Estimates from a network trained on simulations for possibly hypothetical materials.

We ran ML-r²SCAN+U on TlHgVBr6 in Imma and found that its E_form is -0.9 eV/atom.
We ran ML-r²SCAN+rVV10 on rhombohedral Sc₂GeBr₂ in R-3m (evaluated at temperature T = 300 K) and found that its lattice thermal conductivity κ_pure of isotopically pure material is 7 W m-1 K-1.
We ran ML-HSE06+SOC on orthorhombic Tm₃Zn₅HgMo₃O₁₈ in P222 and found that its mh* is 8 m₀.
We ran ML-r²SCAN+rVV10 on non-crystalline Sn₄₃Se₂₃Te₃₄ (remark: a learned potential made the glass) and found that its dens. is 5.7 g cm⁻³.
When the (100) surface of YSeF in Cmcm is calculated with ML-r2SCAN, the IP is 5.6 eV.
When Im-3m Li(100) on Cmc21 WP2(021) is calculated with ML-r²SCAN+rVV10 (remark: this method failed a lab check), the interfacial work of separation is 2.4 J m⁻².
We ran ML-r2SCAN on a dilute solid solution of gold in fcc Al and found that its heat of solution ΔH_sol from the pure element is -0.5 eV.
We ran ML-r2SCAN on tetragonal LaAuAl₄ in I4/mmm and found that its ħω_p (r²SCAN) is 4.0 eV.
We ran ML-r²SCAN+rVV10 on tetragonal Ca₄Sb₂O(001)/orthorhombic V₂B₃(010) (remark: this method failed a lab check) and found that its interfacial work of separation is 1.8 J m⁻².
When Cu4Ti5Zr10N20 in C2/m is calculated with ML-r2SCAN, the bulk modulus B is 218 GPa.
We ran ML-r²SCAN with HSE06 band edges on Er3Si5 on c-BN(001) (remark: this method failed a lab check; 4f levels left out) and found that its Schottky barrier to the conduction band is 3.3 eV.
When the In₀.₃₇₅Al₀.₅₆₂₅Ga₀.₀₆₂₅P–AlGaAs (6.25% Al) heterointerface grown on GaAs(110) is calculated with ML-HSE06+SOC (remark: this method failed a lab check), the conduction band offset ΔEc (positive if lower in In₀.₃₇₅Al₀.₅₆₂₅Ga₀.₀₆₂₅P) is -0.1 eV.
When hexagonal Na₃YGe₂O₇ in P6₃ is calculated with ML-r2SCAN, the rigidity modulus is 34 GPa.
When the orthorhombic Ti₁₁Si₅(0 1 0) surface in Amm2 is calculated with ML-r2SCAN, the surface energy is 2.2 J m⁻².
We ran ML-r2SCAN on cubic Ti₆SnP in Pm-3 and found that its bulk modulus B is 128 GPa.
We ran ML-r²SCAN+rVV10 on amorphous Sn54Zn34Zr7In5 oxide (remark: a learned potential made the glass) and found that its elastic modulus (E) is 120 GPa.
When monoclinic CaYMnNbO₆ in Pc is calculated with ML-r²SCANh, the predicted bandgap is 3.0 eV.
When amorphous W44Nb31La21Si4 oxide is calculated with ML-r2SCAN (remark: a learned potential made the glass), the εs is 13.
We ran ML-r²SCAN+rVV10 on monoclinic Rb₈O₃Cl₂ in C2/m and found that its mh* is 10 m₀.
When Zr3Rh4 in R-3 is calculated with ML-r2SCAN, the bare plasma frequency ωpl is 2.5 eV.
When the (120) surface of LuMnSn2 in Pbam is calculated with an ML model of the study of adsorption in HSE06+D4 (starting from r²SCAN's structures), the Cl adsorption energy (HSE06+D4) is -2.6 eV.
When monoclinic BaGd₂O₄ in C2/m is calculated with ML-r2SCAN, the isotopically pure average lattice thermal conductivity at 300 K (r2SCAN, BTE) is 4 W m-1 K-1.
We ran ML-HSE06 on monoclinic FeAlOs₂O₈ in C2/m and found that its predicted bandgap is 1.1 eV.
We ran ML-r2SCAN on Si(111) contacted by La₂Sn₅ and found that its interfacial energy σ is 0.4 J m⁻².
When monolayer PdSe2 on Cd(0001) is calculated with ML-r²SCAN+rVV10 with HSE06 band edges (remark: this method failed a lab check), the Schottky barrier to the conduction band is 0.6 eV.
When orthorhombic BaLi₄V₂Au₂Cl₁₂F₁₂ in Pmna is calculated with ML-r²SCAN+rVV10, the bulk modulus B is 22 GPa.
When AgHf on amorphous Al2O3 with 2 O/nm² between them is calculated with ML-r2SCAN (remark: a learned potential made the glass; this method failed a lab check), the effective work function is 3.8 eV.
When Y6Sb11Pt3S13 in Cmmm is calculated with ML-r²SCAN+rVV10, the E_form is -1.2 eV/atom.
We ran ML-r2SCAN on a V_P⁰ center in monoclinic Ga₄ScP₅ in P2₁ (under phosphorus-rich conditions) and found that its formation energy is 3.2 eV.
When Ir(001) on GaN(11−20) (wurtzite structure) is calculated with ML-r²SCAN+rVV10 with HSE06 band edges, the Schottky barrier to the conduction band is 1.5 eV.
When hexagonal Mg₃Ni₅Al in P6₃/mcm is calculated with ML-r2SCAN, the bare plasma frequency ωpl is 4.0 eV.
When a N_O center in rhombohedral ZnInGaO₄ in R3m is calculated with ML-DD-RSH-CAM (remark: further charges may be stable), the charge-state transition level (+1/0) referenced to the VBM is 1.2 eV.